Estimates from a network trained on simulations (not first-principles results):

We ran ML-r²SCAN on full-Heusler Ba2AuSb (temperature: 300) and found that its mean lattice thermal conductivity with one isotope of each element at 300 K by the Boltzmann equation in r2SCAN is 0.8 W/(m K).

When monoclinic AcTaO4 (P2_1/c) (temperature: 300) is calculated with ML-r²SCAN, the mean lattice thermal conductivity with one isotope of each element at 300 K by the Boltzmann equation in r2SCAN is 2.2 W/(m K).

When orthorhombic ErMg2NbN4 (Pmn2_1) is calculated with ML-r²SCAN, the mean lattice thermal conductivity with one isotope of each element at 300 K by the Boltzmann equation in r2SCAN is 21 W/(m K).

When Ba5Cr5Ag2IO20 (Cmc21) (at 300 K) is calculated with ML-r²SCAN+U, the isotopically pure lattice thermal conductivity is 0.7 W/(m K).

When hexagonal ordered Cs2.5Li0.5Bi (P6_3/mmc) (temperature: 300) is calculated with ML-r²SCAN+rVV10, the mean lattice thermal conductivity with one isotope of each element at 300 K by the Boltzmann equation in r2SCAN is 0.4 W/(m K).

We ran ML-r²SCAN on orthorhombic ordered Mg0.75Hg0.25S (Pmn2_1) and found that its mean lattice thermal conductivity with one isotope of each element at 300 K by the Boltzmann equation in r2SCAN is 4 W/(m K).

When monoclinic Rb2CuV2O4(AsO4)2 (P2_1/c) (for T = 300 K) is calculated with ML-r²SCAN, the isotopically pure lattice thermal conductivity is 0.9 W/(m K).

When monoclinic Lu2SeS2 (C2/c) (for T = 300 K) is calculated with ML-r²SCAN+rVV10, the isotopically pure lattice thermal conductivity is 5 W/(m K).